A fitted model's guesses for known or invented materials (not calculations):

1. Au(001) in contact with ThO$_{2}$(111): ML-r2SCAN+rVV10 (remark: this method failed a lab check) work of separation 0.84 J/m²